Estimates, from a fitted model

For each compound: ML-estimated Debye temperature Θ_D [K]; ML-estimated highest phonon frequency [wavenumbers]
Mn1.78Co0.22GeB: 516 610
LaCrEuO6: 345 890
MgFe2Sn9 [No. 191]: 253 230
La3Cu4: 173 170
K2Ta4Si9Co4Ga2: 406 490
InO2 [No. 31]: 431 760
Li2Ge(WO4)2: 396 930
SrIr2As2: 200 270